- F dissolved in Al at 650 K: ML-r2SCAN meta-GGA grain boundary segregation free energy -0.74 eV
- Y in Ni at 450 K: ML-r2SCAN meta-GGA grain boundary segregation free energy -1.70 eV
- P dissolved in Mo at 900 K: ML-r2SCAN meta-GGA grain boundary segregation free energy -1.75 eV
- Br in hcp Co at 550 K: ML-r2SCAN meta-GGA grain boundary segregation free energy -1.12 eV
- Re dissolved in Pt at 400 K: ML-r2SCAN meta-GGA grain boundary segregation free energy -0.03 eV
- S in Al at 550 K: ML-r2SCAN meta-GGA grain boundary segregation free energy -1.06 eV
- Bi dissolved in Ag at 700 K: ML-r2SCAN meta-GGA grain boundary segregation free energy -0.32 eV
- Ca in Cu at 850 K: ML-r2SCAN meta-GGA grain boundary segregation free energy -1.33 eV
- Os dissolved in Ta at 650 K: ML-r2SCAN meta-GGA grain boundary segregation free energy -0.37 eV
- Zn dissolved in Pt at 400 K: ML-r2SCAN meta-GGA grain boundary segregation free energy -0.01 eV
- K in W at 500 K: ML-r2SCAN meta-GGA grain boundary segregation free energy -2.73 eV
- Be dissolved in Ta at 750 K: ML-r2SCAN meta-GGA grain boundary segregation free energy -1.79 eV